Surrogate-model predictions

{"compound": "bcc Mo (110) deposited on orthorhombic MoO3 (100)", "method": "surrogate r²SCAN+rVV10", "remark": "this method failed a lab check: work of separation", "ideal work of separation (W_sep) [J m-2]": 2.51}
{"compound": "rock-salt HoS (100) deposited on hexagonal ZrNi3 (0001)", "method": "surrogate r²SCAN+rVV10", "ideal work of separation (W_sep) [J m-2]": 2.13}
{"compound": "cubic SrHg (111) deposited on cubic SiC2N4 (100)", "method": "surrogate r²SCAN+rVV10", "remark": "this method failed a lab check: work of separation", "ideal work of separation (W_sep) [J m-2]": 1.77}
{"compound": "rhombohedral NaInS2 (10-14) deposited on cubic ScF3 (110)", "method": "surrogate r²SCAN+rVV10", "ideal work of separation (W_sep) [J m-2]": 0.43}
{"compound": "fcc Pt (100) deposited on tetragonal MoO2 (001)", "method": "surrogate r²SCAN+rVV10", "ideal work of separation (W_sep) [J m-2]": 2.2}
{"compound": "Pm-3m CuAu3(100) on Fd-3m TiW(100) [bcc (100)]", "method": "surrogate r²SCAN+rVV10", "ideal work of separation (W_sep) [J m-2]": 4.01}
{"compound": "orthorhombic PtSi (101) deposited on orthorhombic PtGe (101)", "method": "surrogate r²SCAN+rVV10", "ideal work of separation (W_sep) [J m-2]": 3.19}
{"compound": "hexagonal Be (10-10) deposited on tetragonal SnO2 (100)", "method": "surrogate r²SCAN+rVV10", "remark": "this method failed a lab check: work of separation", "ideal work of separation (W_sep) [J m-2]": 2.33}
{"compound": "cubic YZn (100) deposited on rhombohedral NaLuS2 (10-14)", "method": "surrogate r²SCAN+rVV10", "remark": "this method failed a lab check: work of separation", "ideal work of separation (W_sep) [J m-2]": 1.12}
{"compound": "Ir (111) in contact with TiAl-terminated Ti3AlC (001) (antiperovskite type)", "method": "surrogate r²SCAN+rVV10", "remark": "this method has passed no lab check, and failed one on pairs that react", "separation work [J m-2]": 4.76}
{"compound": "cubic GaP (110) deposited on rhombohedral TlBiTe2 (10-14)", "method": "surrogate r²SCAN+rVV10", "ideal work of separation (W_sep) [J m-2]": 0.55}
{"compound": "P-3m1 TiTe2(0001) on Pnma Sb2S3(100)", "method": "surrogate r²SCAN+rVV10", "remark": "this method failed a lab check: work of separation", "ideal work of separation (W_sep) [J m-2]": 0.21}
{"compound": "P-3m1 CaMg2As2(0001) on F-43m ZnS(111)A", "method": "surrogate r²SCAN+rVV10", "ideal work of separation (W_sep) [J m-2]": 0.72}
{"compound": "tetragonal CuGaSe2 (110) deposited on rhombohedral BiAlO3 (11-20)", "method": "surrogate r²SCAN+rVV10", "ideal work of separation (W_sep) [J m-2]": 1.19}
{"compound": "cubic CeO2 (110) deposited on tetragonal PbTiO3 (100)", "method": "surrogate r²SCAN+rVV10", "ideal work of separation (W_sep) [J m-2]": 1.88}
{"compound": "hexagonal Ti (0001) deposited on monoclinic ScAl3N4 (010) [wurtzite (11-20)]", "method": "surrogate r²SCAN+rVV10", "remark": "this method failed a lab check: work of separation", "ideal work of separation (W_sep) [J m-2]": 2.93}